All results below come from a machine-learned surrogate that estimates what the named method would give; none is a calculation or measurement. Some random noise has been added.

We report the surrogate DFT (r2SCAN) separation energy per unit area (after relaxation, impurity kept on the side that minimizes the energy) for an overlayer of Sb (0001) on RuB₂ (110) (ruthenium diboride type) with boron at a coverage of 0.88 ML at the buried interface (remark: not checked against measurements) as 0.6 J m-2.
Applied to the Ge2In2V complex in diamond cubic Si (Fd-3m) (remark: all defects neutral), surrogate hybrid DFT (HSE06) gives the cumulative binding energy as 4.6 eV.
The surrogate hybrid DFT (HSE06) number for the binding energy E$_{b}$ (positive = bound) for neutral defects of the Mn$_{\mathrm{Ge}}$–Co$_{\mathrm{i}}$ complex in zinc-blende SiGe (modeled as an ordered alloy) is 1.63 eV.
What does surrogate DFT (r2SCAN) give for the minimum segregation energy (interface minus semiconductor interior, at the most favourable site) of one chlorine atom in an interstitial position at the junction of W₅Si₃ and Si (111) (remark: an idealized interface)? -3.1 eV.
Density functional theory with surrogate DFT (r2SCAN) puts the segregation energy per dopant atom for a substitutional antimony atom at the Si (100) face beneath a layer of Nb (remark: an idealized interface) at -0.85 eV.
If you need the segregation energy (final minus initial energy as the dopant leaves the semiconductor interior for the best interface site) for the beryllium-on-Si substitution at the junction of ErSi and Si (110) (remark: an idealized interface), surrogate DFT (r2SCAN) gives about -2.3 eV.
